# Properties predicted by machine learning for known or invented materials (not simulated directly)

Calculations on a neutral Mg vacancy in KMgP (P63/mmc) (Mg-rich) with ML-r2SCAN meta-GGA yield a defect formation energy of 3.45 eV.
With ML-r2SCAN+rVV10, we obtain for a neutral Ag monovacancy in tetragonal Ag2SrGeSe4 (I-42m, No. 121) (under silver-rich conditions) a defect formation energy of -0.21 eV.
Calculations on a neutral Cu monovacancy in tetragonal Cu2TaS4 (I-42m, No. 121) (under copper-rich conditions) with ML-r2SCAN meta-GGA yield a defect formation energy of 1.63 eV.
With ML-r2SCAN+rVV10, we obtain for a neutral S monovacancy in rhombohedral Bi2MgS4 (R-3m, No. 166) (under sulfur-rich conditions) a defect formation energy of 2.00 eV.
Calculations on a neutral Te monovacancy in monoclinic Cs2SiTe4 (C2/m, No. 12) (under tellurium-rich conditions) with ML-r2SCAN meta-GGA yield a defect formation energy of 0.71 eV.
Calculations on a neutral Cu monovacancy in hexagonal CuRu3 (P-6m2, No. 187) (under copper-rich conditions) with ML-r2SCAN meta-GGA yield a defect formation energy of 1.31 eV.
Calculations on a neutral Se monovacancy in trigonal In8Se7 (P-3m1, No. 164) (under selenium-rich conditions) with ML-r2SCAN+rVV10 yield a defect formation energy of 2.17 eV.
Calculations on a neutral La monovacancy in trigonal Sr3LaH9 (P3m1, No. 156) (under lanthanum-rich conditions) with ML-r2SCAN meta-GGA yield a defect formation energy of 5.40 eV.
Calculations on a neutral La monovacancy in trigonal LaCoWO3 (P-3, No. 147) (under lanthanum-rich conditions) with ML-r2SCAN meta-GGA yield a defect formation energy of 5.56 eV.
With ML-r2SCAN meta-GGA, we obtain for a neutral S monovacancy in monoclinic Rh5IrS8 (P21/m, No. 11) (under sulfur-rich conditions) a defect formation energy of 2.48 eV.
With ML-r2SCAN meta-GGA, we obtain for a neutral Ge monovacancy in rhombohedral GeNi3Al4 (R-3m, No. 166) (under germanium-rich conditions) a defect formation energy of 0.07 eV.
With ML-r2SCAN meta-GGA, we obtain for a neutral Y monovacancy in orthorhombic LaYSi2 (Amm2, No. 38) (under yttrium-rich conditions) a defect formation energy of 3.11 eV.
Calculations on a neutral O monovacancy in cubic ScCu3Ru4O12 (Im-3, No. 204) (under oxygen-rich conditions) with ML-r2SCAN meta-GGA yield a defect formation energy of 3.54 eV.
Calculations on a neutral In monovacancy in orthorhombic Rh2In (Pnma, No. 62) (under indium-rich conditions) with ML-r2SCAN meta-GGA yield a defect formation energy of 2.85 eV.
Calculations on a neutral Fr vacancy in Fr3SeTe3 (P4332) (Fr-rich) with ML-r2SCAN+rVV10 yield a defect formation energy of 3.12 eV.
With ML-r2SCAN+rVV10, we obtain for a neutral C monovacancy in orthorhombic YCoC (Cmcm, No. 63) (under carbon-rich conditions) a defect formation energy of 1.82 eV.
Calculations on a neutral Al monovacancy in trigonal Hf4Al15Ge8Rh14 (P-3m1, No. 164) (under aluminum-rich conditions) with ML-r2SCAN meta-GGA yield a defect formation energy of 1.72 eV.
Calculations on a neutral Ru monovacancy in orthorhombic Ru2Be (Pnma, No. 62) (under ruthenium-rich conditions) with ML-r2SCAN meta-GGA yield a defect formation energy of 1.91 eV.
With ML-r2SCAN+U, we obtain for a neutral Al monovacancy in tetragonal MgCoAlO4 (P4122, No. 91) (under aluminum-rich conditions) a defect formation energy of 11.62 eV.
Calculations on a neutral Ga monovacancy in trigonal V4ZnGaCN3 (P3m1, No. 156) (under gallium-rich conditions) with ML-r2SCAN meta-GGA yield a defect formation energy of 1.27 eV.
With ML-r2SCAN meta-GGA, we obtain for a neutral Zr vacancy in Zr3GeRh3W8Au3 (Cm) (Zr-rich) a defect formation energy of 3.86 eV.
With ML-r2SCAN+U, we obtain for a neutral O vacancy in BaTmFe4O7 (P21) (O-rich) a defect formation energy of 4.47 eV.
With ML-r2SCAN meta-GGA, we obtain for a neutral Rb vacancy in RbFe3V2O10 (R3) (Rb-rich) a defect formation energy of 4.80 eV.
Calculations on a neutral Zn monovacancy in trigonal ordered Mg0.125Zn0.875O (P3m1, No. 156) (under zinc-rich conditions) with ML-r2SCAN meta-GGA yield a defect formation energy of 6.23 eV.